Surrogate-model predictions

Calculations on a defect pair of a Sc atom occupying a Ga lattice site and H at an interstitial site in zinc blende gallium phosphide (F4̄3m, No. 216) with ML-hybrid DFT (HSE06) (remark: shallow levels aren't counted) yield a transition level above valence band (+1/-1) of 1.27 eV.